Output of a DFT surrogate (not calculations).

ML-r2SCAN+rVV10 run on intermetallic Sn₃AlBi₂ in Pmc2₁ finished: imaginary part of the interband dielectric function at 1 eV = 69
ML-r2SCAN+rVV10 and r2SCAN run on BaCa₃OSb₂ in I4mm finished: effective g_33 along the optimum direction = 102 mV m/N
ML-r²SCAN run on strontium barium zinc oxide Sr₉Ba₂Zn₄O₁₄ in C2/m, at T = 300 K finished: frequency below which phonons contribute 50% of κ_L = 44 cm^-1
ML-r2SCAN+U shifted to the HSE06 gap run on strontium manganese titanium oxide Sr₃Mn₂TiO₉ in P3̄m1 finished: direct absorption onset at α = 1 μm⁻¹ = 3.0 eV
ML-r²SCAN run on intermetallic Al₃V₄Cu₉Tc₂ in R3̄m finished: imaginary part of the interband dielectric function at 5 eV = 9
ML-r²SCAN run on lead tin oxide PbSn₂O₆ in C2/m finished: gravimetric heat capacity at constant volume (298 K) = 0.32 kJ/(kg K)
ML-r2SCAN+rVV10 shifted to the HSE06 gap run on magnesium indium bismuth telluride Mg₅InBiTe₈ in P3 finished: estimated onset–gap separation (E_onset − E_gap) = 0.30 eV
ML-r²SCAN run on scandium chromium silicide ScCr₂Si₂ in I4/mmm finished: reflection dip wavelength λ_dip = 469 nm
ML-r²SCAN run on intermetallic CaLa₂Y₂ in R3̄m finished: estimated E_g (with SOC) = 0.0 eV
ML-HSE run on FeRbTe₄TlZn in I222 finished: mean atomic volume = 35 Å^3/atom
ML-r²SCAN run on intermetallic Al₂₄PdPt₈Rh₇ in Immm finished: DOS(E_F) = 0.30 per eV per atom
ML-r2SCAN shifted to the HSE06 gap + spin-orbit coupling run on RbPa2O5F in P4/mmm finished: index of refraction at 589 nm for light polarized perpendicular to the c-axis = 1.9
ML-r2SCAN+rVV10 run on potassium sodium silver bromide KNaAg₂Br₄ in Cmcm finished: gravimetric heat capacity at constant volume (298 K) = 0.33 kJ/(kg K)
ML-r2SCAN+U+rVV10 run on Fe10RhSeO18 in Cm finished: lowest energy among non-FM spin configurations, referenced to FM = -169 meV per magnetic atom
ML-r2SCAN+rVV10 shifted to the HSE06 gap run on Cs2K3B5H10O20 in P21/c finished: RI (long-wavelength limit) = 1.53
ML-r²SCAN run on LaMg4Pd in Pmma finished: incompressibility K = 48 GPa
ML-r2SCAN+rVV10 run on Si₀.₈₆Al₀.₁₁Mg₀.₀₃O₁.₉₂ glass (remark: a learned potential made the glass) finished: average distance between bonded atoms = 1.64 Å
ML-r²SCAN run on Sr3Rh4Bi2Sb2 in P-3m1 finished: imaginary part of the interband dielectric function at 3 eV = 7.5
ML-r²SCAN run on NdAl8Ga2Ru in Cm finished: position of the lowest plasmon resonance = 15 eV
ML-r2SCAN+U run on FFe₃O₁₂Sr₅ in P2/m finished: fractional change in magnetic moment per fractional change in volume = 0.4
ML-r2SCAN+rVV10 run on ScTl9In2Bi6Se18 in C2/m finished: energy spacing of the two uppermost valence bands = 0.36 eV
ML-r2SCAN+rVV10 run on film of cubic NaCl(110) on tetragonal ZnSnAs₂(110) finished: interface dipole potential step ΔV = -1.2 eV
ML-r²SCAN run on Zr2CuPd2 in Cmmm finished: reflectance (λ = 550 nm) = 48 %
ML-r²SCAN run on titanium yttrium gallium carbide TiYGaC in P4/mmm finished: mean atomic volume = 17 Å^3/atom
ML-r²SCAN run on intermetallic TiAuCr in Imma finished: speed of longitudinal sound waves = 4.5 km s⁻¹
ML-vdW-DF-cx run on barium molybdate(VI) in I4₁/a finished: crystal density = 5.1 g/cm^3
ML-r2SCAN with HSE06 band edges run on gallia in Pccn, F atom occupying an O lattice site (F_{O}), growth conditions giving the lowest defect formation energy (remark: further charges may be stable) finished: formation energy at the VBM for charge state 0 = 1.2 eV
ML-r2SCAN+rVV10 run on film of trigonal CaCd₂As₂(101̄1) on hexagonal WSe₂(0001) finished: interface dipole potential step ΔV = 0.0 eV
ML-r²SCAN run on Bi₇P₅Sb₃Zr₁₇ in P2₁/c finished: ρ·λ = 37 ×10⁻¹⁶ Ω m²
ML-r2SCAN+rVV10 shifted to the HSE06 gap run on Cl₆H₆N₄S₄ in C2/c finished: Abbe's number = 11
ML-r²SCAN run on intermetallic Sr₂PdAl₇ in P4̄m2 finished: bare Drude plasma energy = 4.3 eV
ML-r²SCAN run on disodium selenite in P3̄, at T = 300 K finished: lattice component of thermal conductivity (κ_l) = 1.5 W m⁻¹ K⁻¹